Estimates, from a fitted model

# ML-estimated fundamental band gap [electron volts]; ML-estimated heat of formation [eV atom⁻¹]; ML-estimated thermal conductivity k [W/(m K)]; ML-estimated Young modulus [GPa]
K0.992Lu0.274Ho0.822Sb0.03O2: 5.0 -3.1 2.95 130
Cu2SiO4: 2.6 -1.8 5.4 143
CsCuZrS2.96Se0.04: 1.4 -1.5 0.86 61
Ba2HgSe3: 2.0 -1.6 0.60 49.5
GaAs0.6Sb0.4 (space group F-43m): 0.78 -0.32 12.7 98
SrB4Se7: 2.9 -0.59 2.07 60
Tb0.37Lu0.63VO4: 3.6 -3.1 6.5 141
BaFe5O7: 0.9 -1.9 3.14 129
Ca1.94Sr0.06NI: 2.8 -1.4 2.29 85
Al0.96Ga0.04N: 5.9 -1.6 49.1 315
Cu2ZnSn0.04Ge0.96S4: 2.1 -0.58 3.46 91
Na6Mo4Se2O21: 3.7 -1.8 1.73 52
Na2SrGeSe0.16S3.84: 3.6 -1.4 1.30 43.2
Cd3AgPO6: 3.0 -1.6 2.08 81
InP0.1Sb0.9 (space group F-43m): 0.20 -0.16 5.0 57
Al0.02Ga0.98Sb: 0.74 -0.22 18.0 80